Machine-learning estimates, not calculations

{"compound": "ordered Hf0.5Zr0.5O2", "space_group": "Pc", "system": "nitrogen-sodium pair (N_i–Na_i), an ordered alloy", "method": "estimated HSE06 hybrid DFT", "complex binding energy for N_i^{2+} + Na_i^{+} -> (N_i–Na_i)^{3+} (energy cost of separating the pair) [eV]": -0.13}
{"compound": "rhombohedral LaAlO3", "space_group": "R-3c", "system": "zinc-potassium pair (Zn_Al–K_i)", "method": "ML-estimated HSE06 hybrid DFT", "complex binding energy for Zn_Al^{-} + K_i^{+} -> (Zn_Al–K_i)^{0} (energy cost of separating the pair) [eV]": 0.38}
{"compound": "α-Al2O3", "space_group": "R-3c", "system": "chlorine-sulfur pair (Cl_O–S_O)", "method": "ML-HSE06 hybrid DFT", "complex binding energy for Cl_O^{+} + S_O^{0} -> (Cl_O–S_O)^{+} (energy cost of separating the pair) [eV]": 0.36}
{"compound": "zinc-blende GaP", "system": "beryllium-chlorine pair (Be_Ga–Cl_P)", "method": "ML-HSE06 hybrid DFT", "complex binding energy for neutral defects (energy cost of separating the pair) [eV]": 2.46}
{"compound": "diamond-cubic Ge", "system": "platinum-manganese pair (Pt_Ge–Mn_i)", "method": "surrogate HSE06 hybrid DFT", "complex binding energy for Pt_Ge^{0} + Mn_i^{+} -> (Pt_Ge–Mn_i)^{+} (energy cost of separating the pair) [eV]": 1.13}
{"compound": "ZrSiO4", "space_group": "I41/amd", "system": "vacancy of Si next to interstitial Na", "method": "ML-estimated HSE06 hybrid DFT", "complex binding energy for V_Si^{-} + Na_i^{+} -> (V_Si–Na_i)^{0} (energy cost of separating the pair) [eV]": 2.28}
{"compound": "tetragonal GeO2", "system": "calcium-hydrogen pair (Ca_Ge–H_i)", "method": "surrogate HSE06 hybrid DFT", "complex binding energy for Ca_Ge^{-} + H_i^{+} -> (Ca_Ge–H_i)^{0} (energy cost of separating the pair) [eV]": 1.14}
{"compound": "HfSiO4", "space_group": "I41/amd", "system": "Ag on Hf's site next to Mg on Hf's site", "method": "ML-predicted HSE06 hybrid DFT", "complex binding energy for Ag_Hf^{2-} + Mg_Hf^{2-} -> (Ag_Hf–Mg_Hf)^{4-} (energy cost of separating the pair) [eV]": -0.79}
{"compound": "h-BN", "space_group": "P63/mmc", "system": "N on B's site next to Sn on B's site", "method": "ML-estimated HSE06 hybrid DFT", "complex binding energy for Fermi level at the conduction band minimum (energy cost of separating the pair) [eV]": 1.18}
{"compound": "C", "space_group": "Fd-3m", "system": "arsenic-potassium pair (As_C–K_C)", "method": "ML-HSE06 hybrid DFT", "complex binding energy for neutral defects (energy cost of separating the pair) [eV]": 6.44}
{"compound": "monoclinic HfO2", "space_group": "P21/c", "system": "lithium-vacancy pair (Li_Hf–V_Hf)", "method": "estimated HSE06 hybrid DFT", "complex binding energy for Li_Hf^{-} + V_Hf^{0} -> (Li_Hf–V_Hf)^{-} (energy cost of separating the pair) [eV]": 1.42}
{"compound": "monoclinic ZrO2", "system": "antimony-tantalum pair (Sb_Zr–Ta_Zr)", "method": "estimated HSE06 hybrid DFT", "complex binding energy for Sb_Zr^{+} + Ta_Zr^{+} -> (Sb_Zr–Ta_Zr)^{2+} (energy cost of separating the pair) [eV]": -0.08}
{"compound": "alpha-SnO", "space_group": "P4/nmm", "system": "interstitial Li next to interstitial Li", "method": "ML-predicted HSE06 hybrid DFT", "complex binding energy for Li_i^{+} + Li_i^{+} -> (Li_i–Li_i)^{2+} (energy cost of separating the pair) [eV]": -0.03}
{"compound": "4H-SiC", "space_group": "P63mc", "system": "P on Si's site next to a vacancy of C", "method": "surrogate HSE06 hybrid DFT", "complex binding energy for P_Si^{+} + V_C^{+} -> (P_Si–V_C)^{2+} (energy cost of separating the pair) [eV]": 0.36}
{"compound": "α-quartz SiO2", "space_group": "P3221", "system": "Ga on O's site next to Mg on Si's site", "method": "ML-HSE06 hybrid DFT", "complex binding energy for Ga_O^{+} + Mg_Si^{0} -> (Ga_O–Mg_Si)^{+} (energy cost of separating the pair) [eV]": 7.06}
{"compound": "cubic In2O3", "system": "copper-tin pair (Cu_In–Sn_In)", "method": "ML-HSE06 hybrid DFT", "complex binding energy for Cu_In^{2-} + Sn_In^{+} -> (Cu_In–Sn_In)^{-} (energy cost of separating the pair) [eV]": 0.76}
{"compound": "wurtzite ZnO", "space_group": "P63mc", "system": "nitrogen-nickel pair (N_O–Ni_i)", "method": "ML-HSE06 hybrid DFT", "complex binding energy for neutral defects (energy cost of separating the pair) [eV]": 1.85}
{"compound": "Si2N2O", "space_group": "Cmc21", "system": "Ba on Si's site next to P on Si's site", "method": "ML-predicted HSE06 hybrid DFT", "complex binding energy for Ba_Si^{2-} + P_Si^{+} -> (Ba_Si–P_Si)^{-} (energy cost of separating the pair) [eV]": 2.02}
{"compound": "β-Ga2O3", "space_group": "C2/m", "system": "Cu on Ga's site next to Ti on Ga's site", "method": "ML-HSE06 hybrid DFT", "complex binding energy for Cu_Ga^{+} + Ti_Ga^{+} -> (Cu_Ga–Ti_Ga)^{2+} (energy cost of separating the pair) [eV]": -0.13}
{"compound": "cuprite Cu2O", "system": "hafnium-tin pair (Hf_Cu–Sn_Cu)", "method": "ML-HSE06 hybrid DFT", "complex binding energy for Fermi level at the conduction band minimum (energy cost of separating the pair) [eV]": 0.5}
{"compound": "zinc-blende GaAs", "space_group": "F-43m", "system": "oxygen-tungsten pair (O_As–W_Ga)", "method": "ML-estimated HSE06 hybrid DFT", "complex binding energy for neutral defects (energy cost of separating the pair) [eV]": 1.43}
{"compound": "zinc-blende GaSb", "space_group": "F-43m", "system": "interstitial F next to interstitial F", "method": "ML-predicted HSE06 hybrid DFT", "complex binding energy for Fermi level at the valence band maximum (energy cost of separating the pair) [eV]": 0.49}
{"compound": "diamond cubic Si", "space_group": "Fd-3m", "system": "sulfur-sodium pair (S_Si–Na_i)", "method": "estimated HSE06 hybrid DFT", "complex binding energy for neutral defects (energy cost of separating the pair) [eV]": 0.78}
{"compound": "wurtzite AlN", "space_group": "P63mc", "system": "Fe on Al's site next to Sb on Al's site", "method": "ML-predicted HSE06 hybrid DFT", "complex binding energy for Fe_Al^{-} + Sb_Al^{+} -> (Fe_Al–Sb_Al)^{0} (energy cost of separating the pair) [eV]": 0.92}